ML-r2SCAN gives Bi8C5O3 in R-3m, No. 166 a density of 9.4 g cm⁻³.
ML-r2SCAN gives TbCo6Ge6 in P6/mmm, No. 191 a density of 9.1 g cm⁻³.